Values estimated by a neural network for materials that may not exist

crystal, symmetry, theory, predicted band gap E_g [eV]
SnSe, P21/c, ML-G0W0 with spin-orbit coupling, 1.03
Cs2Ni(SO4)2·6H2O, P21/c, ML-hybrid DFT (HSE06), 6.31